# Output of a DFT surrogate for real and hypothetical materials

We ran ML-HSE06 + spin-orbit coupling on the ZnCdS (12.5% Zn)/AlGaAs (93.75% Al) interface grown on GaAs(001) (remark: this method failed a lab check) and found that its conduction band discontinuity ΔE_c (positive if higher in Al0.9375Ga0.0625As) is 0.85 eV.